Surrogate-model predictions

Nb3Se4 (10-10) on VB (010) was studied in ML-estimated r2SCAN+rVV10, where its work per unit area to separate the interface into two free surfaces equals 2.42 J/m².

NiS (02-21) on HfSiS (001) was studied in ML-estimated r2SCAN+rVV10, where its work per unit area to separate the interface into two free surfaces equals 0.73 J/m².

RuO2 (110) on HgCdTe2 (001) [zincblende (100)] was studied in ML-estimated r2SCAN+rVV10 (remark: this method failed a lab check: work of separation), where its work per unit area to separate the interface into two free surfaces equals 0.59 J/m².

the MgO (001)/K (110) interface was studied in ML-estimated r2SCAN+rVV10 (remark: this method failed a lab check: a work of adhesion's change between two substrates), where its reversible work per unit area to separate the interface into two free surfaces equals 0.23 J/m².

NiO (100) on CaHCl (001) was studied in ML-estimated r2SCAN+rVV10, where its work per unit area to separate the interface into two free surfaces equals 0.43 J/m².

Pt2Ge (10-11) on ScAlN2 (010) [wurtzite (10-10)] was studied in ML-estimated r2SCAN+rVV10 (remark: this method failed a lab check: work of separation), where its work per unit area to separate the interface into two free surfaces equals 2.33 J/m².

Within ML-estimated r2SCAN+rVV10, Cu (100) on PtS2 (0001) (remark: this method failed a lab check: work of separation) is found to have a work per unit area to separate the interface into two free surfaces of 1.47 J/m².

SrAg5 (10-10) on Sb2Te3 (0001) was studied in ML-estimated r2SCAN+rVV10 (remark: this method failed a lab check: work of separation), where its work per unit area to separate the interface into two free surfaces equals 1.09 J/m².

C2/m CuAl(10-1) on P-6m2 ZrTe(11-20) was studied in ML-estimated r2SCAN+rVV10, where its work per unit area to separate the interface into two free surfaces equals 1.94 J/m².

Within ML-estimated r2SCAN+rVV10, Cu2SnTe3 (101) on Pr (0001) is found to have a work per unit area to separate the interface into two free surfaces of 1.92 J/m².

Within ML-estimated r2SCAN+rVV10, PrCd (100) on MgAs4 (101) (remark: this method failed a lab check: work of separation) is found to have a work per unit area to separate the interface into two free surfaces of 2.79 J/m².

Cmcm ZrSi(001) on R-3m RbHoO2(10-14) was studied in ML-estimated r2SCAN+rVV10 (remark: this method failed a lab check: work of separation), where its work per unit area to separate the interface into two free surfaces equals 1.12 J/m².

Within ML-estimated r2SCAN+rVV10, Cu (100) on ZrCl2 (0001) (remark: this method failed a lab check: work of separation) is found to have a work per unit area to separate the interface into two free surfaces of 0.36 J/m².

the ZnF2 (110)/Be (0001) interface was studied in ML-estimated r2SCAN+rVV10 (remark: this method failed a lab check: a work of adhesion's change between two substrates), where its reversible work per unit area to separate the interface into two free surfaces equals 0.69 J/m².

Mo (110) on RuO2 (100) was studied in ML-estimated r2SCAN+rVV10, where its work per unit area to separate the interface into two free surfaces equals 4.78 J/m².

Within ML-estimated r2SCAN+rVV10, Sr3As4 (110) on BaHfN2 (001) is found to have a work per unit area to separate the interface into two free surfaces of 0.89 J/m².

CoSn (10-10) on Ni3Se2 (10-11) was studied in ML-estimated r2SCAN+rVV10, where its work per unit area to separate the interface into two free surfaces equals 1.85 J/m².

Cr (110) on AlF3 (01-12) was studied in ML-estimated r2SCAN+rVV10 (remark: this method failed a lab check: work of separation), where its work per unit area to separate the interface into two free surfaces equals 0.74 J/m².

Within ML-estimated r2SCAN+rVV10, P63/mmc NiSb(10-11) on Fm-3m Ir2P(100) is found to have a work per unit area to separate the interface into two free surfaces of 4.07 J/m².

I4/mcm Zr2Ni(101) on I-42m NiSi3P4(100) was studied in ML-estimated r2SCAN+rVV10 (remark: this method failed a lab check: work of separation), where its work per unit area to separate the interface into two free surfaces equals 3.83 J/m².

Pmn21 Cu2MgSiSe4(010) on R-3m YOF(0001) was studied in ML-estimated r2SCAN+rVV10, where its work per unit area to separate the interface into two free surfaces equals 0.32 J/m².

Fm-3m GeTe(100) on P-62m CaAgAs(10-10) was studied in ML-estimated r2SCAN+rVV10, where its work per unit area to separate the interface into two free surfaces equals 1.17 J/m².

Within ML-estimated r2SCAN+rVV10, K3P (10-10) on Cu2CdGeSe4 (103) is found to have a work per unit area to separate the interface into two free surfaces of 0.94 J/m².

Within ML-estimated r2SCAN+rVV10, NdZn (100) on rhombohedral InSe (0001) (remark: this method failed a lab check: work of separation) is found to have a work per unit area to separate the interface into two free surfaces of 1.75 J/m².

I4/mmm TaNi2(001) on P21/m ZrTe3(001) was studied in ML-estimated r2SCAN+rVV10, where its work per unit area to separate the interface into two free surfaces equals 1.75 J/m².

Fm-3m NaH(100) on Pm-3m SrTiO3(100) was studied in ML-estimated r2SCAN+rVV10, where its work per unit area to separate the interface into two free surfaces equals 1.01 J/m².

Ba3MgNb2O9 (0001) on InF3 (01-12) was studied in ML-estimated r2SCAN+rVV10, where its work per unit area to separate the interface into two free surfaces equals 0.86 J/m².

Within ML-estimated r2SCAN+rVV10, the PtCoO2 (11−20)/Au (001) interface (remark: this method has passed no lab check, and failed one on pairs that react) is found to have a reversible work per unit area to separate the interface into two free surfaces of 1.88 J/m².

Within ML-estimated r2SCAN+rVV10, Cu3Al (100) on Nb (100) is found to have a work per unit area to separate the interface into two free surfaces of 3.44 J/m².

Within ML-estimated r2SCAN+rVV10, TaTe2 (20-1) on CoPt (100) is found to have a work per unit area to separate the interface into two free surfaces of 1.69 J/m².

CrO2 (110) on PtTe2 (0001) was studied in ML-estimated r2SCAN+rVV10, where its work per unit area to separate the interface into two free surfaces equals 0.72 J/m².

NdPt2 (110) on Hf5Ge3 (10-10) was studied in ML-estimated r2SCAN+rVV10, where its work per unit area to separate the interface into two free surfaces equals 4.29 J/m².